Task: estimate the ML-DFT (r2SCAN) result for intermetallic Ba8PtGa2 [C2/m].
Answer: bulk modulus 14 GPa

Q: What does ML-DFT (r2SCAN) give for intermetallic Ba5Ga5Sn [P-6m2]?
A: The plasma frequency is 2.1 eV.

Q: What does ML-DFT (r2SCAN) give for the yttrium gold silicide Y2Au2Si3 [C2/m]?
A: The plasma frequency is 3.2 eV.

Q: What does ML-r²SCAN with HSE06 band edges give for NbCo2 on Ge(111) (remark: this method failed a lab check)?
A: The electron barrier is 0.5 eV.

Task: estimate the ML-DFT (r2SCAN) result for YSbO3 [P21/c].
Answer: electronic permittivity 4.2

Q: What does ML-hybrid DFT (HSE06) give for the V_Se defect in Mg2ZnSe2S [Cmc21] (remark: further charges may be stable)?
A: The transition level above valence band (0/-1) is 3.5 eV.

Task: estimate the ML-HSE06+SOC result for a SiGe (Ge content 15.625%)/ZnSeTe (Te content 18.75%) heterostructure on Ge(110) (remark: this method failed a lab check).
Answer: hole barrier from the first layer into the second 0.7 eV

Task: estimate the ML-r²SCAN+rVV10 result for melt-quenched amorphous Al0.79Y0.21O0.285N0.81 (remark: a learned potential made the glass).
Answer: formation energy -1.9 eV/atom

Task: estimate the ML-r²SCAN+rVV10 with HSE06 band edges result for a film of monoclinic HfSe3 (001) on anti-Ruddlesden-Popper Ca4P2O (001).
Answer: valence offset (film less substrate) -0.2 eV

Q: What does ML-DFT (r2SCAN) give for intermetallic Ti6ZnGa2 [P-62m]?
A: The formation energy is -0.3 eV/atom.

Q: What does ML-r²SCAN with HSE06 band edges give for vanadium at the Hf position in calcium hafnium oxide Ca2HfO4 [Pbam] (remark: further charges may be stable)?
A: The transition level above valence band (+1/0) is 2.2 eV.

Task: estimate the ML-r²SCAN+rVV10 with HSE06 band edges result for a film of orthorhombic Ca2Si (011) on cubic GaP (110).
Answer: valence offset (film less substrate) 0.8 eV

Task: estimate the ML-DFT (r2SCAN) result for amorphous Sb78Y22 oxide (remark: a learned potential made the glass).
Answer: formation energy -2.1 eV/atom

Task: estimate the ML-HSE06+SOC result for GaAs0.5Sb0.5/In0.5625Al0.4375As on InP(110) (remark: this method failed a lab check).
Answer: electron barrier from the first layer into the second 0.0 eV

Q: What does ML-hybrid DFT (HSE06) give for melt-quenched amorphous 68.2GeO2·15.6Ta2O5·16.2MgO (remark: a learned potential made the glass)?
A: The estimated gap with tail states is 4.7 eV.

Task: estimate the ML-r²SCAN+rVV10 result for bilayer YOBr (remark: this method failed a lab check).
Answer: work of separation 0.24 J/m²

Task: estimate the ML-HSE06+SOC result for a ZnCdSe (Zn content 18.75%)/Zn0.0625Mg0.9375Se0.5Te0.5 heterostructure on ZnTe(001) (remark: this method failed a lab check).
Answer: hole barrier from the first layer into the second 0.0 eV

Task: estimate the ML-r²SCAN+rVV10 result for amorphous Hf52Al17La16Ni15 oxide (remark: a learned potential made the glass).
Answer: Young's modulus 127 GPa

Task: estimate the ML-HSE06+SOC result for a SiGe (Ge content 9.375%)/AlAs heterostructure on Si0.25Ge0.75(001) (remark: this method failed a lab check).
Answer: hole barrier from the first layer into the second 0.5 eV

Q: What does ML-r²SCAN with HSE06's shift give for melt-quenched amorphous 37.1Y2O3·44.8ZrO2·15.4HfO2·2.8Ta2O5 (remark: a learned potential made the glass; this method failed a lab check)?
A: The estimated Tauc gap is 5.2 eV.

Task: estimate the ML-r²SCAN with HSE06 band edges result for the Cl_O defect in Ag2PO3F [C2/c] (in the growth regime where the defect forms most readily) (remark: further charges may be stable).
Answer: formation energy with Fermi level in mid gap 2.1 eV

Q: What does ML-r²SCAN+rVV10 give for a neutral Se vacancy in Cd4MgSe5 [I-4] (Se-rich)?
A: The formation energy is 3.0 eV.

Q: What does ML-DFT (r2SCAN) give for Mg2OSe (102) [I-42d] (from the bulk band edges)?
A: The ionization potential is 6.0 eV.

Q: What does ML-r²SCAN and r²SCAN+rVV10 give for the potassium sodium protactinium telluride K3NaPa2Te6 [C2/m]?
A: The electronic permittivity is 5.5.

Q: What does ML-r²SCAN with HSE06's shift give for melt-quenched amorphous (Ga2O3)0.93(B2O3)0.07 (remark: a learned potential made the glass; this method failed a lab check)?
A: The estimated Tauc gap is 3.5 eV.

Task: estimate the ML-r²SCAN+rVV10 result for the V_As^{0} defect in RbKAs2P [Fmmm] (at the As-rich extreme).
Answer: formation energy 1.3 eV

Q: What does ML-DFT (r2SCAN) give for amorphous Si65Ta35 oxynitride with 37% N (remark: a learned potential made the glass)?
A: The formation energy is -2.1 eV/atom.

Task: estimate the ML model of the study of a defect (r²SCAN, against HSE06's band edges) result for the Pd_i defect in KLi2Al3AsP3 [Imm2] (remark: further charges may be stable).
Answer: defect's formation energy in mid-gap, under the growth that favours it 1.5 eV

Task: estimate the ML-DFT (r2SCAN) result for TaGaSn2Ge2O11 (001) [P-1].
Answer: ionization potential 6.1 eV

Task: estimate the ML-DFT (r2SCAN) result for intermetallic V2AlZn [Pmma].
Answer: plasma frequency 3.3 eV

Task: estimate the ML-DFT (r2SCAN) result for KSrZn2Po4 (105) [I4mm].
Answer: surface energy 0.3 J/m2

Q: What does ML-r²SCAN+rVV10 give for the rubidium gallium selenide Rb2Ga2Se3 [C2/m]?
A: The hole mass is 0.8 m_e.